Machine-learning estimates, not calculations

At the surrogate r2SCAN+rVV10 level, cubic Si(100) on top of tetragonal ThOTe(001) shows a work of separation (WoS) of 0.9 J m-2.
At the surrogate r2SCAN+rVV10 level, Au(111) on GaPO4(01−12) (berlinite structure) (remark: this method failed a lab check: a work of adhesion's change between two substrates) shows an interfacial cleavage energy of 0.4 J m-2.
According to surrogate r2SCAN+rVV10, cubic Cu(111) on top of orthorhombic SrCaSn(100) (remark: this method failed a lab check: work of separation) has a work of separation (WoS) of 1.3 J m-2.
According to surrogate r2SCAN+rVV10, F-43m BP(110) on P42/mnm SnO2(100) has a work of separation (WoS) of 3.6 J m-2.
According to surrogate r2SCAN+rVV10, cubic TaC(100) on top of rhombohedral HgIn(10-14) has a work of separation (WoS) of 1.2 J m-2.
At the surrogate r2SCAN+rVV10 level, hexagonal Ho(10-11) on top of cubic Pt(111) shows a work of separation (WoS) of 5 J m-2.
At the surrogate r2SCAN+rVV10 level, I4/m Hf5Te4(110) on R-3m RbLuS2(10-11) (remark: this method failed a lab check: work of separation) shows a work of separation (WoS) of 1 J m-2.
According to surrogate r2SCAN+rVV10, cubic Rh(111) on top of tetragonal OsAl2(001) (remark: this method failed a lab check: work of separation) has a work of separation (WoS) of 4.5 J m-2.
According to surrogate r2SCAN+rVV10, Fm-3m YB12(111) on P42/mnm RuO2(101) has a work of separation (WoS) of 4.2 J m-2.
According to surrogate r2SCAN+rVV10, Pb(001) on MoB2(10−14) (rhombohedral MoB2 structure) (remark: this method has passed no lab check, and failed one on pairs that react) has an interfacial cleavage energy of 1.6 J m-2.
According to surrogate r2SCAN+rVV10, tetragonal Pt2Si(112) on top of cubic TaIr3(100) has a work of separation (WoS) of 4.6 J m-2.
At the surrogate r2SCAN+rVV10 level, hexagonal Pd2Si(0001) on top of rhombohedral SbI3(0001) (remark: this method failed a lab check: work of separation) shows a work of separation (WoS) of 0.7 J m-2.